1. triclinic Bi2ZnGe4O12 (P-1): ML-r2SCAN shear modulus G 34.1 GPa